ML estimates for possibly hypothetical materials (not simulated directly):

compound, symmetry, theory, shear modulus [GPa]
AlPa2C2, Pnma, ML-r2SCAN, 82
BiAgS2, P-3m1, ML-r2SCAN, 17.3